Estimated by a model fitted to DFT

{"formula": "alpha-Al2O3", "sg": "R-3c, #167", "case": "Be_Al–C_Al complex", "xc": "ML-HSE06", "remark": "shallow levels aren't counted", "transition level above valence band (0/-1) [eV]": 5.25}
{"formula": "baddeleyite-type HfO2", "case": "In_Hf–Na_i complex", "xc": "ML-HSE06", "binding energy (positive if they attract) (between neutral defects) [eV]": 5.45}